Within ML-GW (G0W0@r²SCAN), monoclinic Ba3Ge2S2O5 (space group Pm) is found to have an estimated least direct gap with spin-orbit coupling of 5.3 eV.
Within ML-r²SCAN+rVV10, trigonal CaLa2As2Te (space group P3m1) is found to have an estimated least direct gap with spin-orbit coupling of 1.0 eV.
Within ML-hybrid DFT (HSE06), hexagonal NaLa3SiS7 (space group P63) is found to have an estimated least direct gap with spin-orbit coupling of 3.2 eV.
trigonal CsKLiSb (space group P-3m1) was studied in ML-r²SCAN+rVV10, where its estimated least direct gap with spin-orbit coupling equals 1.1 eV.
orthorhombic Sr2ZnSbAs (space group P21212) was studied in ML-hybrid DFT (HSE06), where its estimated least direct gap with spin-orbit coupling equals 0.9 eV.
triclinic ReTcS4 (space group P-1) was studied in ML-r²SCAN+rVV10, where its estimated least direct gap with spin-orbit coupling equals 1.2 eV.
Within ML-DFT (r2SCAN), tetragonal Cs3Sr2F7 (space group I4/mmm) is found to have an estimated least direct gap with spin-orbit coupling of 6.6 eV.
Zn3B4O6F6 (space group I-43m) was studied in ML-DFT (r2SCAN), where its estimated least direct gap with spin-orbit coupling equals 5.4 eV.
Within ML-hybrid DFT (HSE06), orthorhombic Cs2CuIBr3 (space group Amm2) is found to have an estimated least direct gap with spin-orbit coupling of 1.7 eV.
tetragonal HfZr2Au4Sn4 (space group I-42m) was studied in ML-GW (G0W0@r²SCAN), where its estimated least direct gap with spin-orbit coupling equals 1.0 eV.
CuLu5Te8 (space group P3) was studied in ML-hybrid DFT (HSE06), where its estimated least direct gap with spin-orbit coupling equals 1.3 eV.
Within ML-DFT (r2SCAN), C3H12B5NO10 (space group P-1) is found to have an estimated least direct gap with spin-orbit coupling of 6.3 eV.
orthorhombic FrBaVSe4 (space group Cmm2) was studied in ML-hybrid DFT (HSE06), where its estimated least direct gap with spin-orbit coupling equals 1.9 eV.
Within ML-DFT (r2SCAN), Cu15TiMo8O32 (space group P1) is found to have an estimated least direct gap with spin-orbit coupling of 0.7 eV.
tetragonal ZnIn10Te2S10 (space group I-4m2) was studied in ML-hybrid DFT (HSE06), where its estimated least direct gap with spin-orbit coupling equals 1.2 eV.
Within ML-hybrid DFT (HSE06), KH6TaO6 (space group R-3m) is found to have an estimated least direct gap with spin-orbit coupling of 5.8 eV.
Within ML-hybrid DFT (HSE06), SFeBr (space group C2/m) is found to have an estimated least direct gap with spin-orbit coupling of 2.0 eV.
LiBiO3 (space group R-3) was studied in ML-DFT (r2SCAN), where its estimated least direct gap with spin-orbit coupling equals 1.8 eV.
monoclinic NpNbO6 (space group C2/m) was studied in ML-hybrid DFT (HSE06), where its estimated least direct gap with spin-orbit coupling equals 2.5 eV.
cubic YPdSb (space group F-43m) was studied in ML-hybrid DFT (HSE06), where its estimated least direct gap with spin-orbit coupling equals 1.2 eV.
Within ML-DFT (r2SCAN), orthorhombic BaSn(BO3)2 (space group Fmm2) is found to have an estimated least direct gap with spin-orbit coupling of 4.5 eV.
Within ML-hybrid DFT (HSE06), monoclinic Na2LaAlTe2O2 (space group Cc) is found to have an estimated least direct gap with spin-orbit coupling of 3.1 eV.
Within ML-hybrid DFT (HSE06), tetragonal RbKAg2Se2 (space group P4mm) is found to have an estimated least direct gap with spin-orbit coupling of 1.4 eV.
Within ML-r²SCAN+rVV10, monoclinic Sr2ZnSb2 (space group P21/c) is found to have an estimated least direct gap with spin-orbit coupling of 0.8 eV.
Within ML-r²SCAN+rVV10, monoclinic C18H16Cl2 (space group P21/m) is found to have an estimated least direct gap with spin-orbit coupling of 3.1 eV.
monoclinic CsRbHgBr4 (space group P21/m) was studied in ML-hybrid DFT (HSE06), where its estimated least direct gap with spin-orbit coupling equals 3.3 eV.
Within ML-hybrid DFT (HSE06), orthorhombic Rb3IO5 (space group Cmcm) is found to have an estimated least direct gap with spin-orbit coupling of 3.8 eV.
triclinic C7H7OS4W (space group P-1) was studied in ML-hybrid DFT (HSE06), where its estimated least direct gap with spin-orbit coupling equals 1.8 eV.
tetragonal AgPbAlF6 (space group P42nm) was studied in ML-DFT (r2SCAN), where its estimated least direct gap with spin-orbit coupling equals 3.4 eV.
monoclinic Ag2CdSiTeSe3 (space group Cm) was studied in ML-GW (G0W0@r²SCAN), where its estimated least direct gap with spin-orbit coupling equals 1.3 eV.
trigonal KAgTeF6 (space group P312) was studied in ML-DFT (r2SCAN), where its estimated least direct gap with spin-orbit coupling equals 3.4 eV.
Within ML-hybrid DFT (HSE06), trigonal Hg3I4Br2 (space group P-3m1) is found to have an estimated least direct gap with spin-orbit coupling of 2.2 eV.